Tl₂MoO₅ [C2/m] | ML-r2SCAN | lateral contraction ratio ν: 0.345
NiCo₂Sc [P4/mmm] | ML-r2SCAN | imaginary part of the interband dielectric function at 2 eV: 30.5
MgP₃ [P2₁/c] | ML-r2SCAN+rVV10 | estimated volumetric deformation potential of the energy gap: 1.57 eV
Zr₃Ni₈Cu [R3m] | ML-r2SCAN | lateral contraction ratio ν: 0.311
Sr₄In₂O [I4mm] | ML-r2SCAN+rVV10 | widest gap in the phonon density of states: 57 cm-1
Ra2LuAmO6 [Fm-3m], at 300 K | ML-r2SCAN | median relaxation time of heat-carrying phonons: 11.7 ps
SrLa₂Pd₃Pt₆ [R-3m] | ML-r2SCAN | ρ × λ (best axis): 17.0 ×10⁻¹⁶ Ω m²
Ba₄CaFe₂Bi₂O₁₃ [P2₁] | ML-r2SCAN+U | elastic constant C66: 56.7 GPa
ordered BiTe₀.₅Se₂.₅ [P2₁/m] | ML-r2SCAN+rVV10 shifted to the HSE06 gap | direct absorption onset at α = 1 μm⁻¹: 1.06 eV
Ca₂Pd₃As [R-3m] | ML-r2SCAN | E_coh: 4.05 eV per atom
Na₃Mg₂₁Mn₇AgO₄₈ [P1] | ML-r2SCAN+U | elastic constant C44: 72.2 GPa
Fr2Na4BiSb [Pmm2] | ML-r2SCAN shifted to the HSE06 gap + spin-orbit coupling | RI (long-wavelength limit): 2.95